Output of a DFT surrogate for possibly hypothetical materials

Calculations on tetragonal CdS$_{4}$SiSr (I-4) with ML-r²SCAN+rVV10 yield a G of 14.8 GPa. With ML-HSE06 hybrid DFT, we obtain for tetragonal Cu$_{6}$Li$_{4}$Mg$_{2}$P$_{4}$S$_{13}$ (I-42m) a formation energy of -0.77 eV per atom. With ML-r²SCAN+rVV10, we obtain for trigonal As$_{2}$CaNi$_{2}$Zr (P-3m1) a bulk elastic modulus of 112 GPa. Calculations on rhombohedral B$_{6}$Ba$_{6}$O$_{18}$ScY (R-3) with ML-r2SCAN meta-GGA yield a high-frequency dielectric constant of 3.24. Calculations on amorphous Si74La26 oxide with ML-r2SCAN meta-GGA (remark: a learned potential made the glass) yield an energy of formation per atom of -3.13 eV per atom. Calculations on Y12MgCd7Ag12 (P2/m) with ML-r2SCAN meta-GGA yield a formation energy of -0.32 eV per atom. With ML-r2SCAN meta-GGA, we obtain for Ca in Ru at 850 K a ΔG$_{seg}$ at grain boundaries of -1.12 eV. Calculations on trigonal Ag$_{2}$Pd$_{7}$ (P-31m) with ML-r2SCAN meta-GGA yield a bulk elastic modulus of 163 GPa. Calculations on the O$_{i}$ defect in monoclinic Bi$_{3}$SbTe$_{6}$ (P2$_{1}$/m) with an ML model of the study of a defect (r²SCAN+rVV10, against HSE06's band edges) (remark: further charges may be stable) yield a defect formation energy at mid-gap under the most favorable growth conditions of 0.98 eV. With ML-r²SCAN+rVV10, we obtain for Au(111) on top of B-terminated W$_{2}$B(001) (remark: this method failed a lab check) a work of interfacial separation per unit area of 2.59 J/m². Calculations on the V$_{P}$ defect in orthorhombic Al$_{2}$Ca$_{5}$P$_{6}$ (Pbam) with ML-HSE06 hybrid DFT (remark: further charges may be stable) yield a (0/+) thermodynamic transition level above the valence band edge of 0.71 eV. With ML-r²SCAN+rVV10, we obtain for monolayer GaS on Zn(10-10) an ideal work of separation (unrelaxed) of 0.31 J/m².